Machine-learning estimates for materials that may not exist (not simulated directly).

Task: estimate the ML-DFT-r2SCAN result for the orthorhombic AlGaO₄Zn(110) surface (space group Imma, no. 74).
Answer: *OOH adsorption energy ΔE from r2SCAN 4.0 eV

Task: estimate the ML model of the study of adsorption in HSE06+D4 (starting from r²SCAN+rVV10's structures) result for the orthorhombic Co₃Mn₃Zn₁₀(010) surface (space group Cmmm, no. 65).
Answer: adsorption energy ΔE_O calculated with HSE06+D4 -0.1 eV

Task: estimate the ML-DFT-r2SCAN result for the (11-20) surface of Mo3Se4 (space group R-3).
Answer: ΔE_O* (r2SCAN) 0.6 eV

Q: What does an ML model of the study of adsorption in HSE06+D4 (starting from r²SCAN's structures) give for the rhombohedral Ag₂NbO₆Ta(10-14) surface (space group R3, no. 146)?
A: The energy of adsorption of NH₃ from the D4-corrected HSE06 hybrid functional is -1.3 eV.

Task: estimate the ML model of the study of adsorption in HSE06 (starting from r²SCAN's structures) result for the (100) surface of YNiSn3 (space group I4mm).
Answer: hydrogen adsorption energy calculated with the HSE06 hybrid functional -0.2 eV

Task: estimate the ML-RPBE result for the cubic Mo₂Zr(311) surface (space group Fd-3m, no. 227).
Answer: DFT (RPBE) adsorption energy for H* -0.8 eV

Q: What does an ML model of the study of adsorption in HSE06 (starting from r²SCAN+rVV10's structures) give for the monoclinic Ni₃Pd₂Ta(013) surface (space group P2₁/m, no. 11)?
A: The sulfur adsorption energy calculated with the HSE06 hybrid functional is -2.3 eV.

Q: What does ML-RPBE give for the (101) surface of Y5Se (space group Imm2)?
A: The DFT (RPBE) adsorption energy for O* is -3.6 eV.

Task: estimate the ML-RPBE result for the tetragonal K₂O₂₁Pa₈(100) surface (space group I422, no. 97).
Answer: DFT (RPBE) adsorption energy for C* 4.3 eV

Q: What does an ML model of the study of adsorption in HSE06+D4 (starting from r²SCAN's structures) give for the orthorhombic Ga₆Ir₆Ti(010) surface (space group Immm, no. 71)?
A: The adsorption energy ΔE_F calculated with HSE06+D4 is -0.9 eV.

Task: estimate the ML-RPBE result for the triclinic C₁₄H₁₇IO₃(001) surface (space group P-1, no. 2).
Answer: DFT (RPBE) adsorption energy for O* 2.4 eV

Task: estimate the ML-RPBE result for the (112) surface of Sr3Mg3Sn8 (space group Immm).
Answer: DFT (RPBE) adsorption energy for N* 0.3 eV

Task: estimate the ML-BEEF-vdW, on RPBE's structures result for the rhombohedral Co₆Ga₇(0001) surface (space group R-3m, no. 166).
Answer: adsorption energy ΔE_H calculated with the BEEF-vdW functional -0.4 eV

Q: What does ML-RPBE give for the tetragonal AlCuFe(001) surface (space group P4/nmm, no. 129)?
A: The DFT (RPBE) adsorption energy for O* is -0.7 eV.

Q: What does ML-RPBE give for the (10-10) surface of Ca2Pd6Sb3 (space group P-62m)?
A: The DFT (RPBE) adsorption energy for C* is 3.4 eV.

Task: estimate the ML model of the study of adsorption in HSE06 (starting from r²SCAN's structures) result for the hexagonal AgMg₅(0001) surface (space group P-6m2, no. 187).
Answer: hydrogen adsorption energy calculated with the HSE06 hybrid functional -0.1 eV